* C2/c Bi2Se3O10(100) grown on P42/mnm MnO2(100): ML-r2SCAN+rVV10 with HSE06 band edges valence band offset (Bi2Se3O10 relative to MnO2) -0.59 eV
* monoclinic H2TiSnW2O8(AsO4)2 in Pm, (11-2) surface: ML-r2SCAN surface energy σ 0.60 J m⁻²
* P3Sb22Si17Te58 glass: ML-r2SCAN+rVV10 (remark: a learned potential made the glass) energy of formation 0.02 eV per atom
* rhombohedral Ba2Na12Mn2Si6S21 in R-3: ML-r2SCANh predicted band gap 3.33 eV
* orthorhombic V4Cr2Si5 in Ibam, interchange of one Cr atom and one V atom, charge: 0: ML-r2SCAN site-exchange energy for two neighboring atoms 0.24 eV
* trigonal SbTc2N8 in P-3m1: ML-HSE06 predicted band gap 0.00 eV
* ZrCo3Sb2 in P63/mmc, (0001) surface: ML-BEEF-vdW, on RPBE's structures BEEF-vdW hydrogen adsorption energy E_ads -0.49 eV
* tetragonal BaCu6P4 in I4/mmm: ML-r2SCAN rigidity modulus 39.1 GPa
* 1L ZrS2 in contact with As(01-12): ML-r2SCAN+rVV10 with HSE06 band edges (remark: this method failed a lab check) Schottky barrier height for electrons 0.27 eV
* Gd3Tm3Tl2O12 in Ia-3: ML-r2SCAN+U rigidity modulus 55 GPa
* Fm-3m ThGe(100) on Fm-3m Tl2PtCl6(100): ML-r2SCAN+rVV10 with HSE06 band edges (remark: this method failed a lab check) Schottky barrier height for electrons 0.41 eV
* Ta(110)/Si-terminated W5Si3-structured W5Si3(110) interface: ML-r2SCAN+rVV10 (remark: this method failed a lab check) interface separation energy 4.41 J m⁻²
* amorphous Ge16Ga12S44Te28: ML-HSE06 (remark: a learned potential made the glass) predicted Eg (without band tails) 1.80 eV
* Hf4Ti4Nb4Mo3Pd in P4mm, Ti and Pd on each other's sites, charge: 0: ML-r2SCAN site-exchange energy for two neighboring atoms 0.19 eV
* orthorhombic BiNbO4 (bismuth niobate) in Pnna, F_i center: an ML model of the study of a defect (r2SCAN, against HSE06's band edges) (remark: further charges may be stable) formation energy of the defect with the Fermi level at mid-gap, under growth conditions that favour it 1.32 eV
* Fm-3m TiN(100) on F-43m BeS(110): ML-r2SCAN+rVV10 with HSE06 band edges (remark: this method failed a lab check) Schottky barrier height for electrons 0.80 eV